Estimates, from a fitted model

# ML-estimated band gap [eV]; ML-estimated volume per atom [Å³]
monoclinic Al4As2Se9 [P21/m, No. 11] | 1.95, 25.3
Ta2In3Cl8O3F5 | 3.76, 21.4
NaY7Ta2Ge4O24 | 4.84, 12.69
ZnGa4S7 | 3.42, 21.0
Cs4Hg0.95Ag0.05Se4HO0.5 | 1.60, 35.2
K1.2Rb1.8NdCl6 | 6.14, 34.2
AgAl0.34In0.66O2 | 2.43, 13.34
Ce0.93Zr0.07O2 | 3.21, 13.35
Ce(BiSe2)3 | 0.43, 28.5
KLa0.03Nd0.97Se2 | 2.93, 30.5
KTaV2O3.28S4.72 | 1.50, 21.3
Gd3.58Sc0.42S6 | 2.14, 22.1
MgNiSb2As2O12 | 3.33, 11.83
Al0.2Fe0.8N | 0.62, 10.18
K3Ga3Sn7S20 | 2.61, 25.6
K3V2S11 | 1.58, 24.7
PdBrF | 1.93, 19.71
Hg6SbSe8Cl5 | 2.06, 27.5
LuFeS3 [P-3m1] | 0.86, 20.1
KInSn2S5.94Se0.06 | 2.18, 25.7
K0.97Se0.03S6P2Sb | 2.78, 24.7
LiPr2TaO6 | 4.51, 12.68
PVS | 0.38, 14.47
Ge2H6S | 5.05, 14.78